Machine-learning estimates, not calculations

{"compound": "orthorhombic ScGe(111)/chalcopyrite CaGeN2(110) junction", "method": "estimated r2SCAN+rVV10", "remark": "this method failed a lab check: work of separation", "separation work [J/m^2]": 1.49}
{"compound": "Fd-3m LaRh2(111) on Im-3m W(111)", "method": "estimated r2SCAN+rVV10", "separation work [J/m^2]": 3.91}
{"compound": "Fm-3m LuS(100) on Pm-3m BaSnO3(110)", "method": "estimated r2SCAN+rVV10", "remark": "this method failed a lab check: work of separation", "separation work [J/m^2]": 2.72}
{"compound": "cubic ZrRh3(110)/trigonal Ge2As2Te5(0001) junction", "method": "estimated r2SCAN+rVV10", "remark": "this method failed a lab check: work of separation", "separation work [J/m^2]": 2.4}
{"compound": "tetragonal TaAs(001)/cubic CaO(100) junction", "method": "estimated r2SCAN+rVV10", "remark": "this method failed a lab check: work of separation", "separation work [J/m^2]": 2.8}
{"compound": "Fm-3m ZrO2(111) on Pmn21 Cu3AsS4(010)", "method": "estimated r2SCAN+rVV10", "separation work [J/m^2]": 0.67}
{"compound": "P-3m1 Ni2In3(01-11) on P63/mmc V2AlC(0001)", "method": "estimated r2SCAN+rVV10", "separation work [J/m^2]": 3.2}
{"compound": "cubic ScB12(100)/trigonal CaSb2O6(10-12) junction", "method": "estimated r2SCAN+rVV10", "remark": "this method failed a lab check: work of separation", "separation work [J/m^2]": 2.83}
{"compound": "NaCl-type PaAs(100)/hexagonal Zr5Ge3(10-10) junction", "method": "estimated r2SCAN+rVV10", "separation work [J/m^2]": 2.86}
{"compound": "R32 Ni3S2(10-11) on Pm-3n V3Sn(100)", "method": "estimated r2SCAN+rVV10", "separation work [J/m^2]": 2.95}
{"compound": "Pnma LaRhO3(001) on Pnma NdScO3(001)", "method": "estimated r2SCAN+rVV10", "separation work [J/m^2]": 3.22}
{"compound": "cubic Ba3SnO(100)/hexagonal ZnO(11-20) junction", "method": "estimated r2SCAN+rVV10", "remark": "this method failed a lab check: work of separation", "separation work [J/m^2]": 1.71}